Estimated by a model fitted to DFT

Zr(0001)/TaB2(10-11) interface
functional: estimated r2SCAN+rVV10
work of separation: 4.33 J/m²

Sn(110)/InBi(102) interface
functional: estimated r2SCAN+rVV10
work of separation: 0.67 J/m²

R-3c Fe2O3(0001) on P63mc CdS(0001)A
functional: estimated r2SCAN+rVV10
work of separation: 1.1 J/m²

YPt2(111)/Ti2GaN(10-11) interface
functional: estimated r2SCAN+rVV10
work of separation: 3.28 J/m²

WSi2(001)/RuSi(110) interface
functional: estimated r2SCAN+rVV10
remark: this method failed a lab check: work of separation
work of separation: 3.82 J/m²

Pna21 CdP2(110) on C2/c LaNbO4(010)
functional: estimated r2SCAN+rVV10
work of separation: 0.62 J/m²

V3B4(001)/ThNi2(0001) interface
functional: estimated r2SCAN+rVV10
work of separation: 5.54 J/m²

Fe(100)/PbSe(111) interface
functional: estimated r2SCAN+rVV10
remark: this method failed a lab check: work of separation
work of separation: 1.53 J/m²

Be(10-11)/Ca2Ge(001) interface
functional: estimated r2SCAN+rVV10
remark: this method failed a lab check: work of separation
work of separation: 1.59 J/m²

Sb2TeSe2(0001)/SiO2(001) [P41212] interface
functional: estimated r2SCAN+rVV10
work of separation: 0.65 J/m²

IrO2(100)/Bi4Se3(0001) interface
functional: estimated r2SCAN+rVV10
work of separation: 1.04 J/m²

Ti3Se4(11-20)/Ni3Si(100) interface
functional: estimated r2SCAN+rVV10
work of separation: 2.15 J/m²